Machine-learning estimates, not calculations

We ran ML-predicted HSE06 on the Ca_Si-O_N pair in β-Si3N4 (remark: shallow levels aren't counted) and found that its 0/-1 transition level relative to the CBM (downward) is 4.7 eV.